a-Hf0.72La0.14Si0.09Al0.05OxNy (N/(N+O) = 0.5) / ML-r2SCAN with HSE06's shift (remark: a learned potential made the glass; this method failed a lab check) / estimated Tauc gap: 3.38 eV
a-B0.76Mg0.24O1.38 / ML-r2SCAN with HSE06's shift (remark: a learned potential made the glass; this method failed a lab check) / estimated Tauc gap: 7.16 eV